Estimates from a network trained on simulations (not first-principles results):

Within ML-r2SCAN, Ba2CaV3As6 in P1 is found to have an imaginary dielectric function ε$_{2}$ (interband only) at 1.5 eV of 10.8.
Within ML-r2SCAN, MgSn$_{9}$Ga$_{2}$ intermetallic in P4/mmm is found to have an imaginary dielectric function ε$_{2}$ (interband only) at 1.5 eV of 40.9.
the lanthanum dysprosium oxide LaDyO in I4/mmm was studied in ML-r2SCAN+rVV10, where its imaginary dielectric function ε$_{2}$ (interband only) at 1.5 eV equals 18.5.
Rh$_{4}$Ag$_{4}$Cu$_{3}$Mg$_{12}$Li$_{2}$ in R3m was studied in ML-r2SCAN, where its imaginary dielectric function ε$_{2}$ (interband only) at 1.5 eV equals 14.9.
Within ML-r2SCAN, AgGa2Al9 in P4/mmm is found to have an imaginary dielectric function ε$_{2}$ (interband only) at 1.5 eV of 40.3.
LaZrRuGa intermetallic in P4mm was studied in ML-r2SCAN, where its imaginary dielectric function ε$_{2}$ (interband only) at 1.5 eV equals 33.8.
La$_{2}$Pd$_{4}$Ge$_{3}$Cu in P$\bar{4}$m2 was studied in ML-r2SCAN, where its imaginary dielectric function ε$_{2}$ (interband only) at 1.5 eV equals 15.4.
SrIrAu intermetallic in P$\bar{6}$2m was studied in ML-r2SCAN, where its imaginary dielectric function ε$_{2}$ (interband only) at 1.5 eV equals 23.1.